Estimates for ideal, clean interfaces

formula; theory; remark; interfacial work of separation [J/m²]
orthorhombic Cr3C2(001) on tetragonal ZrAl3(001); ML-estimated r2SCAN+rVV10; -; 4.28
tetragonal Cu2CdSnS4(001) on orthorhombic AgCuS(110); ML-estimated r2SCAN+rVV10; -; 0.6
cubic Ar(111) on rhombohedral AlF3(0001); ML-estimated r2SCAN+rVV10; -; 0.2
rhombohedral NiS(02-21) on cubic InSb(110); ML-estimated r2SCAN+rVV10; this method failed a lab check: work of separation; 0.75
fcc Au(111) on tetragonal Zr2Ni(211); ML-estimated r2SCAN+rVV10; -; 3.99
Ir(001)–Mo2N(001) interface; ML-estimated r2SCAN+rVV10; this method has passed no lab check, and failed one on pairs that react; 4.57
orthorhombic BaMgF4(010) on cubic NaCl(100); ML-estimated r2SCAN+rVV10; -; 0.52
hexagonal Co(10-10) on rhombohedral Pt3Te4(0001); ML-estimated r2SCAN+rVV10; -; 1.67
I41/amd Sn(101) on Pnma Ca3SiO(110); ML-estimated r2SCAN+rVV10; this method failed a lab check: work of separation; 1.35
tetragonal MoSi2(001) on tetragonal Hf3Si2(111); ML-estimated r2SCAN+rVV10; -; 3.59
TaN(10-11) [P-62m] on cubic Laves phase ScNi2(100); ML-estimated r2SCAN+rVV10; -; 3.3
cubic BeS(111)A on monoclinic PbTi3O7(001); ML-estimated r2SCAN+rVV10; -; 1.08